| compound | symmetry | functional | below-gap reflectance |
|---|---|---|---|
| Al$_{3}$Sb$_{4}$Tl | No. 215 | ML-HSE06 | 0.302 |
| Pr4Zn7PdO14 | Pnma | ML-HSE06 | 0.127 |
| AgS$_{3}$ScSr | No. 11 | ML-r2SCAN | 0.189 |
| Na$_{3}$O$_{4}$P | No. 31 | ML-HSE06 | 0.0371 |
| GeMg$_{4}$O$_{8}$Ti | No. 216 | ML-r2SCAN+U and HSE06 | 0.082 |
| ClGaPb$_{3}$S$_{4}$ | No. 62 | ML-r2SCAN and r2SCAN+rVV10 | 0.216 |
| AlInSTe$_{3}$Zn | No. 1 | ML-r2SCAN and r2SCAN+rVV10 | 0.215 |
| Bi$_{2}$O$_{2}$Se$_{3}$Sr$_{2}$ | No. 12 | ML-r2SCAN | 0.241 |
| AuCsLi$_{2}$S$_{3}$ | No. 62 | ML-r2SCAN | 0.133 |
| NaPr(SeO4)2 | P-1 | ML-HSE06 | 0.0649 |
| F$_{9}$MgSn$_{2}$ | No. 2 | ML-HSE06 | 0.0377 |
| Li$_{3}$PSe$_{4}$ | No. 161 | ML-HSE06 | 0.124 |
| Ca2BiYO6 | P21/c | ML-HSE06 | 0.109 |
| CsGaO$_{3}$ | No. 14 | ML-r2SCAN and r2SCAN+rVV10 | 0.0607 |
| KHSe2O6F2 | C2/c | ML-HSE06 | 0.0445 |
| O$_{4}$PtW | No. 62 | ML-HSE06 | 0.130 |
| CaCeCrO$_{6}$ | No. 9 | ML-HSE06 | 0.118 |
| PuVO5 | C2/c | ML-r2SCAN+U and HSE06 | 0.127 |
| MgO$_{5}$Ta$_{2}$ | No. 29 | ML-HSE06 | 0.190 |
| ordered Hg$_{0.5}$Zn$_{0.5}$Te | No. 31 | ML-r2SCAN and r2SCAN+rVV10 | 0.274 |
| Bi$_{2}$Cl$_{7}$Rb | No. 2 | ML-HSE06 | 0.096 |
| Sr2Li4SnGeS8 | P-1 | ML-r2SCAN | 0.131 |
| O$_{4}$Ti$_{3}$ | No. 227 | ML-HSE06 | 0.259 |
| Ge$_{7}$HfO$_{16}$ | No. 69 | ML-HSE06 | 0.111 |